| formula | space group | system | method | surface formation energy [J m-2] |
|---|---|---|---|---|
| Hf2Zr2Sb2C3(11-20) | R3m, no. 160 | - | ML-r2SCAN | 1.7 |
| SrMg8Be15S24 | P1 | (011) surface | ML-r2SCAN | 0.6 |
| C7H7NO4S(011) | P2_1/c, no. 14 | - | ML-r2SCAN+rVV10 | 0.2 |
| SrIn2Ga(001) | P4/nmm, no. 129 | - | ML-r2SCAN | 0.6 |